Sm4W4Re5 [C2/m] / ML-r²SCAN / density 15 g/cm³
Pt7SnAl2 [I4/mmm] / ML-r²SCAN / density 16 g/cm³
Zn3InTc3P3N2 [Pm] / ML-r²SCAN / density 6.9 g/cm³
FrNb(BO3)2 [P-31c] / ML-r2SCAN+U / density 4.6 g/cm³
Tl2PaI4Cl2 [C2/m] / ML-r2SCAN+rVV10 / density 5.9 g/cm³
Hf3Zr2 [Cmcm] / ML-r²SCAN / density 10 g/cm³
Co2Nb5Mo2N6 [R-3m] / ML-r2SCAN+rVV10 / density 8.6 g/cm³
Y3SnTe2 [C2/c] / ML-vdW-DF3-opt2 / density 6.2 g/cm³